These calculated values have been blurred a little, so none is exact

| Compound | Space group | System | Functional | Remark | Result |
|---|---|---|---|---|---|
| θ-Al2O3 | C2/m | Al-site Ga adjacent to O-site F | approximate HSE06 hybrid DFT | - | binding energy (positive if they attract) (Fermi level at the conduction band's bottom) 1.52 eV |
| diamond-cubic Ge | - | H interstitial adjacent to Bi on a lattice site | approximate HSE06 hybrid DFT | - | binding energy (positive if they attract) (between neutral defects) 1.69 eV |
| ZrSiO4 | I4_1/amd | Zr-site Y adjacent to Zr-site La | approximate HSE06 hybrid DFT | - | binding energy (positive if they attract) (Fermi level at the host's own trapped electron's level) -0.36 eV |
| alpha-quartz GeO2 | P3_121 | O-site vacancy adjacent to Ge-site Al | approximate HSE06 hybrid DFT | - | binding energy (positive if they attract) (Al_Ge(-1) + v_O(+2) → Al_Ge–v_O(+1)) 1.72 eV |
| monoclinic ZrO2 | P2_1/c | migration of the Li interstitial, q = +1 | approximate HSE06 hybrid DFT | - | migration barrier (within the (1 0 0) plane) 0.49 eV |
| rock-salt MgO | - | Mg-site Ti adjacent to Mg-site Al | approximate HSE06 hybrid DFT | - | transition level below conduction band (+1/0) 0.07 eV |
| HfZrO4 | Pc | H interstitial adjacent to a H interstitial, ordered alloy phase | approximate HSE06 hybrid DFT | - | transition level above valence band (+2/0) 4.35 eV |
| zinc-blende ZnS | F-43m | migration of the O interstitial, q = -2 | approximate r2SCAN meta-GGA | - | migration barrier (in all three dimensions) 1.99 eV |
| rutile SnO2 | P42/mnm | N on O's site next to Zn on Sn's site | approximate HSE06 hybrid DFT | N_O–Zn_Sn(+5) may not be converged | transition level above valence band (+5/+3) -0.24 eV |
| 4H-SiC | P63mc | N on C's site next to interstitial N | approximate HSE06 hybrid DFT | N_i can rearrange into a lower defect | binding energy (positive if they attract) (N_C(+1) + N_i(-1) → N_C–N_i(0)) 1.67 eV |
| zinc-blende AlAs | F-43m | O on As's site next to a vacancy of Al | approximate HSE06 hybrid DFT | v_Al can rearrange into a lower defect | binding energy (positive if they attract) (Fermi level at the conduction band's bottom) 1.12 eV |
| InGaZnO4 | P2/m | Zn antisite on the Ga site adjacent to a Zn antisite on the Ga site, ordered alloy phase | approximate HSE06 hybrid DFT | - | binding energy (positive if they attract) (between neutral defects) 0.28 eV |